Predictions of a model fitted to DFT for known or invented materials (not simulated directly):

* Fe4SnSb in P-62m, (21-31) surface: ML-DFT-r2SCAN energy of oxygen adsorption with the regularized-restored SCAN (r²SCAN) functional -0.38 eV
* beryllium aluminum gallium germanide Be₉Al₅₂Ga₃Ge₈ in P-6m2, no. 187, (0001) face: ML-RPBE *OH adsorption energy ΔE from RPBE -0.83 eV
* hafnium titanium iron carbide HfTiFeC₃ in Imm2, no. 44, (010) face: an ML model of the study of adsorption in HSE06 (starting from r²SCAN+rVV10's structures) adsorption energy E_ads of CO calculated with the HSE06 hybrid functional -1.53 eV
* Ti3Au3B2 in R-3m, (01-18) surface: ML-DFT-r2SCAN CO adsorption energy (r2SCAN) -2.24 eV
* intermetallic Zn₃Co₉Ni₅Pt₁₅ (001) surface in P4/mmm, no. 123: ML-RPBE *COOH adsorption energy ΔE from RPBE -0.45 eV
* C₂H₄N₆O (100) surface in Pnn2, no. 34: ML-DFT-r2SCAN energy of hydrogen adsorption with the regularized-restored SCAN (r²SCAN) functional 0.50 eV
* lanthanum ruthenium telluride La₆RuTe₅ in C2/m, no. 12, (110) face: an ML model of the study of adsorption in HSE06 (starting from r²SCAN's structures) H adsorption energy (HSE06) -0.85 eV
* scandium hafnium nitride ScHfN₂ in P4/mmm, no. 123, (110) face: ML-RPBE DFT (RPBE) adsorption energy for O* -0.49 eV
* Mo2Ba in I41/amd, (112) surface: ML-RPBE *OH adsorption energy ΔE from RPBE -1.75 eV
* Er₂Mn₃Ga₈CoMo₉ (001) surface in P4/mmm, no. 123: ML-RPBE DFT (RPBE) adsorption energy for N* -0.84 eV
* sodium gold oxide Na₄Au₂O in P4/nmm, no. 129, (100) face: an ML model of the study of adsorption in HSE06 (starting from r²SCAN+rVV10's structures) adsorption energy E_ads of CO calculated with the HSE06 hybrid functional -0.59 eV
* yttrium cobalt nitride Y₂CoN₂ in I4/mmm, no. 139, (112) face: an ML model of the study of adsorption in HSE06+D4 (starting from r²SCAN+U's structures) energy of adsorption of H₂O from the D4-corrected HSE06 hybrid functional -1.05 eV
* yttrium iron boride Y₃Fe₇B₂ in R-3m, no. 166, (10-17) face: ML-DFT-r2SCAN NH₃ adsorption energy (r2SCAN) -1.11 eV
* palladium selenide Pd₅Se₄ in P2₁/c, no. 14, (10-2) face: ML-RPBE DFT (RPBE) adsorption energy for H* 0.12 eV
* intermetallic NiIrSn₂ (110) surface in Pmc2₁, no. 26: an ML model of the study of adsorption in HSE06+D4 (starting from r²SCAN's structures) carbon adsorption energy E_ads at the HSE06-D4 level 2.81 eV
* MnCoPdGa in P42/mmc, (100) surface: ML-RPBE DFT (RPBE) adsorption energy for H* -0.50 eV